compound  symmetry  method  reflectivity for light of wavelength 633 nm [%]
AgGa2TeSe2  Cmc21  ML-r2SCAN+rVV10  22.5
Sr6Zn5  No. 71  ML-r2SCAN  61.1
Tb2Nd2Ta18V15In3  No. 71  ML-r2SCAN  56.0
ZrAu2Ni2  No. 63  ML-r2SCAN  55.4
Sr2Cu2Ge  No. 71  ML-r2SCAN  57.1
Mg2Co3Zn  No. 166  ML-r2SCAN  61.1
ScMnGe  No. 189  ML-r2SCAN  49.5
HfRhSi  No. 62  ML-r2SCAN  52.7
Pt2Mg4As3  No. 12  ML-r2SCAN  40.1
Ba3YbZr2O9  P-3m1  ML-r2SCAN  7.7
V7Cu3Pt29Rh8  No. 123  ML-r2SCAN  71.8
ZrMnGa2  No. 63  ML-r2SCAN  53.2
Sr7Cr8Ag14P33  No. 39  ML-r2SCAN  42.4
WMn9Ga2  No. 123  ML-r2SCAN  55.5
Tl3Zn10Sb2Pd9  No. 2  ML-r2SCAN  64.1
Ba3Cd7Sn4  No. 123  ML-r2SCAN  56.1
LaPtIrAl2  No. 129  ML-r2SCAN  52.7
Sr2BiIrO6  No. 14  ML-r2SCAN  20.0
SrCr2Te4  No. 74  ML-r2SCAN+rVV10  32.7
Cr2RuAg  R3m  ML-r2SCAN  60.3
Hf2CuN  No. 63  ML-r2SCAN  55.9
Y8Si3PO4  No. 71  ML-r2SCAN  36.5
Ni2IrGa6  No. 164  ML-r2SCAN  67.5
manganese aluminum (MnAl)  No. 221  ML-r2SCAN  52.3